At the ML-DFT-r2SCAN level, CaCoAgP in No. 6 shows an imaginary part of the dielectric constant due to interband transitions at 3 eV of 6.97.
At the ML-r2SCAN + spin-orbit coupling level, Ac2S2Se in P-3m1 shows a VB spin splitting of 0.00 meV.
At the ML-DFT-r2SCAN level, Zr$_{2}$Co$_{3}$Sn$_{2}$ in No. 160 shows an absorption cross section per unit volume of a small sphere in water from 400 to 700 nm of 9.2 μm²/μm³.
At the ML-DFT-r2SCAN level, Cd4Cu2Si3O12 in P222 shows a κ$_{ph}$,min of 1.20 W/m-K.